Surrogate-model predictions

crystal	symmetry	case	theory	remark	result
Hf0.5Zr0.5O2 in hafnia's polar orthorhombic form, with Hf and Zr in alternate (001) planes	-	I on O's site next to Si on Hf's site	estimated HSE06	shallow levels aren't counted	E_C − ε(+5/+3) 4.91 eV
monoclinic HfO2	P21/c	single Y atom replacing Hf as a nearest neighbour of an interstitial Na atom	estimated HSE06	-	binding energy (positive if they attract) (Fermi level at the host's own trapped hole's level) 0 eV
ZrO2	P42/nmc	interstitial W in the +2 charge state, tetragonal	ML-estimated HSE06	-	migration barrier 2.3 eV